Output of a DFT surrogate for materials that may not exist (not first-principles results)

ML-r2SCAN+rVV10 gives triclinic Bi2CuInO6 (P-1) an electron effective mass m* of 2.48 mₑ.

ML-r2SCAN meta-GGA predicts that LiCu7Ga8O16 (C2/m) has an electron effective mass m* of 0.53 mₑ.

ML-r2SCAN meta-GGA gives orthorhombic Nd2MgZn2Te3Se3 (Imm2) an electron effective mass m* of 0.46 mₑ.

ML-r2SCAN+rVV10 gives triclinic N20H16F8I4O4 (P-1) an electron effective mass m* of 2.74 mₑ.

ML-r2SCAN meta-GGA predicts that Li2(OH)Cl (P21/m) has an electron effective mass m* of 0.53 mₑ.

ML-r2SCAN meta-GGA gives cubic Ca6Ge2NF (Fm-3m) an electron effective mass m* of 0.134 mₑ.

ML-r2SCAN meta-GGA predicts that monoclinic Y8Ga2W3O24 (Cm) has an electron effective mass m* of 4.5 mₑ.

ML-r2SCAN meta-GGA gives CuCaV2O7 (P2/c) an electron effective mass m* of 12.5 mₑ.